Ca in Ir at 600 K | ML-DFT (r2SCAN) | Gibbs energy of GB segregation: -1.5 eV
B in an hcp Co matrix (T = 900 K) | ML-DFT (r2SCAN) | Gibbs energy of GB segregation: -1.3 eV